These calculated values have been blurred a little, so none is exact

crystal & space group & case & theory & remark & result \\
\hline
tetragonal strontium titanate & - & vacant strontium site & approximate DFT-HSE06 & sensitive to the host's soft mode; the perfect host can distort, which the reference lacks; the host may rearrange around v_Sr(0) & E(2-/0) - E$_{VBM}$ 0.44 eV \\
disilicon dinitride oxide & Cmc2$_{1}$ & pair made of substitutional aluminum on the silicon site and substitutional carbon on the nitrogen site & approximate DFT-HSE06 & - & E(2-/-) - E$_{VBM}$ 3.77 eV \\
monoclinic HfO2 & P21/c & Mg on Hf's site next to a vacancy of O & approximate DFT-HSE06 & at or just beyond a band edge in HSE06 & E(3-/2-) - E$_{VBM}$ 5.9 eV \\
indium phosphide & - & pair made of substitutional carbon on the phosphorus site and a vacant indium site & approximate DFT-HSE06 & C_P–v_In(+1) can rearrange into a lower defect; C_P–v_In(0) can rearrange into a lower defect; C_P–v_In can rearrange into a lower defect & E(0/+) - E$_{VBM}$ 0.24 eV \\
gallium arsenide & - & pair made of substitutional oxygen on the arsenic site and substitutional tin on the gallium site & approximate DFT-HSE06 & - & E(0/2+) - E$_{VBM}$ 0.51 eV \\
zircon (ZrSiO$_{4}$) & - & pair made of a vacant oxygen site and a hydrogen interstitial defect & approximate DFT-HSE06 & - & E(3-/2-) - E$_{VBM}$ 6 eV \\
wurtzite AlN & P63mc & Ge on Al's site next to Zn on Al's site & approximate DFT-HSE06 & - & E(2-/0) - E$_{VBM}$ 5.39 eV \\
β-gallium oxide & - & pair made of substitutional iron on the gallium site and substitutional lithium on the gallium site & approximate DFT-HSE06 & - & E(+/2+) - E$_{VBM}$ 0.28 eV \\